1. glassy (TiO$_2$)$_{0.719}$(GeO$_2$)$_{0.24}$(Nb$_2$O$_5$)$_{0.042}$: ML-r2SCAN+rVV10 (remark: a learned potential made the glass) density (d) 4.01 g/cm3
2. glassy (B$_2$O$_3$)$_{0.471}$(SiO$_2$)$_{0.191}$(CaO)$_{0.176}$(MgO)$_{0.162}$: ML-r2SCAN+rVV10 (remark: a learned potential made the glass) density (d) 2.32 g/cm3
3. amorphous Ge24Ga16Se60: ML-r2SCAN+rVV10 (remark: a learned potential made the glass) density (d) 4.57 g/cm3
4. glassy (ZrO$_2$)$_{0.907}$(Y$_2$O$_3$)$_{0.093}$: ML-r2SCAN+rVV10 (remark: a learned potential made the glass) density (d) 5.47 g/cm3